Surrogate-model predictions

| Formula | Method | Remark | Work of separation [J/m^2] |
|---|---|---|---|
| Fm-3m PbS(100) on F-43m ScNiBi(100) | ML-r2SCAN+rVV10 | - | 1.61 |
| Fm-3m TaC(100) on top of R-3m B6P(10-11) | ML-r2SCAN+rVV10 | this method failed a lab check: work of separation | 2.04 |
| Fm-3m LaSb(100) on top of Pm-3n Cr3Si(110) | ML-r2SCAN+rVV10 | - | 2.49 |
| Fm-3m NaH(100) on top of Fddd RuAl2(001) | ML-r2SCAN+rVV10 | - | 1.03 |
| Fm-3m Ag(111) on Fm-3m Co(110) | ML-r2SCAN+rVV10 | - | 2.74 |
| Fm-3m HoS(100) on top of I-42m Cu2CdSnS4(001) | ML-r2SCAN+rVV10 | this method failed a lab check: work of separation | 1.29 |
| Fm-3m ThP(100) on top of Cmcm Hf3AlN(021) | ML-r2SCAN+rVV10 | - | 2.35 |
| P4/mbm Mo3B2(110) on P63/mmc Zr(0001) | ML-r2SCAN+rVV10 | - | 5.86 |
| P-3m1 Sc2C(0001) on top of Fm-3m Ag(111) | ML-r2SCAN+rVV10 | - | 2.65 |
| P21/m Ir4Si5(001) on top of P63/mmc Tb(10-10) | ML-r2SCAN+rVV10 | - | 4.05 |
| Fm-3m Li2Se(110) on top of Pa-3 PtP2(110) | ML-r2SCAN+rVV10 | - | 1.1 |
| Pm-3m BaNbO3(100) on Fm-3m Pd(111) | ML-r2SCAN+rVV10 | - | 2.78 |
| Pmmn TaNi3(010) on F-43m InP(110) | ML-r2SCAN+rVV10 | this method failed a lab check: work of separation | 3.21 |
| Im-3m Nb(110) on Fm-3m CsF(100) | ML-r2SCAN+rVV10 | this method failed a lab check: work of separation | 0.52 |
| I4/mcm TiSb2(112) on top of Pm-3m VIr3(111) | ML-r2SCAN+rVV10 | - | 3.14 |
| P63/mmc ZrNi3(10-10) on top of Fm-3m YSb(100) | ML-r2SCAN+rVV10 | - | 2.4 |